Q: What does ML-r2SCAN+U+rVV10 give for orthorhombic BaNiF4 in Cmc21?
A: The volume is 14.1 Å³/atom.

Q: What does ML-DFT-r2SCAN give for ErAuZn in P-62m?
A: The volume is 19.9 Å³/atom.

Task: estimate the ML-DFT-HSE06 result for monoclinic Sr2La3V3O14 in C2.
Answer: volume 14.8 Å³/atom

Q: What does ML-DFT-r2SCAN give for cubic NaBa7Hf4Ta4O24 in P-43m?
A: The volume is 13.9 Å³/atom.

Q: What does ML-DFT-r2SCAN give for tetragonal Ag2HfSn in P4/mmm?
A: The volume is 19.7 Å³/atom.

Task: estimate the ML-r2SCAN+U result for orthorhombic La3MoO7 in Pmn21.
Answer: volume 15.2 Å³/atom

Q: What does ML-DFT-r2SCAN give for monoclinic Au5Ag in C2/m?
A: The volume is 17.6 Å³/atom.

Task: estimate the ML-r2SCAN+rVV10 result for triclinic V2OS5 in P-1.
Answer: volume 17.9 Å³/atom

Task: estimate the ML-r2SCAN+U result for tetragonal Ca3ZrO5 in P4/nmm.
Answer: volume 14.2 Å³/atom

Q: What does ML-DFT-r2SCAN give for FeAuIn in F-43m?
A: The volume is 19.2 Å³/atom.

Q: What does ML-r2SCAN+rVV10 give for tetragonal BaSrBiF2 in I4mm?
A: The volume is 25.3 Å³/atom.

Q: What does ML-r2SCAN+U give for rhombohedral Mg9Ni16O32 in R3?
A: The volume is 9.68 Å³/atom.

Q: What does ML-DFT-r2SCAN give for orthorhombic CaIr2Sn2 in Pmmn?
A: The volume is 21.0 Å³/atom.

Q: What does ML-DFT-r2SCAN give for orthorhombic YPt2B in Cmcm?
A: The volume is 15.8 Å³/atom.

Q: What does ML-r2SCAN+rVV10 give for monoclinic AlIn2BTe6 in P21/c?
A: The volume is 31.9 Å³/atom.

Q: What does ML-r2SCAN+rVV10 give for orthorhombic AgIn2TaBr8 in Pnma?
A: The volume is 31.1 Å³/atom.

Task: estimate the ML-DFT-r2SCAN result for orthorhombic YMg2 in Pnma.
Answer: volume 26.2 Å³/atom

Task: estimate the ML-DFT-HSE06 result for cubic ordered BaSe0.25S0.75 in Pm-3m.
Answer: volume 34.2 Å³/atom

Q: What does ML-r2SCAN+rVV10 give for Ti12H12LuTa2O7S in P-1?
A: The volume is 9.70 Å³/atom.

Task: estimate the ML-DFT-r2SCAN result for orthorhombic Ru2Ir3Pd2 in Cmmm.
Answer: volume 14.3 Å³/atom

Q: What does ML-DFT-r2SCAN give for Ho2SrGe6 in Amm2?
A: The volume is 22.5 Å³/atom.

Task: estimate the ML-DFT-r2SCAN result for tetragonal LiRuAlSi in P4mm.
Answer: volume 13.3 Å³/atom

Q: What does ML-DFT-r2SCAN give for cubic YCa3Co2 in Fd-3m?
A: The volume is 27.0 Å³/atom.

Q: What does ML-DFT-r2SCAN give for tetragonal VSn3In2 in P4/mmm?
A: The volume is 24.6 Å³/atom.

Task: estimate the ML-DFT-r2SCAN result for orthorhombic Y2CuSi3 in Fmmm.
Answer: volume 18.6 Å³/atom

Task: estimate the ML-DFT-r2SCAN result for rhombohedral InAsTe3 in R3m.
Answer: volume 30.1 Å³/atom

Task: estimate the ML-DFT-PBEsol result for orthorhombic Cu14AuAl in Amm2.
Answer: volume 11.9 Å³/atom

Task: estimate the ML-DFT-r2SCAN result for orthorhombic Li2GeSiO4 in Pmn21.
Answer: volume 11.1 Å³/atom

Q: What does ML-DFT-r2SCAN give for tetragonal Ni2PdPtGe2 in P4mm?
A: The volume is 13.5 Å³/atom.

Q: What does ML-DFT-HSE06 give for SrLaFeHfO6 in Pc?
A: The volume is 12.8 Å³/atom.

Task: estimate the ML-DFT-r2SCAN result for trigonal Hf5C2 in P-3m1.
Answer: volume 17.4 Å³/atom

Q: What does ML-DFT-r2SCAN give for tetragonal Ca4Sc in I-42d?
A: The volume is 39.0 Å³/atom.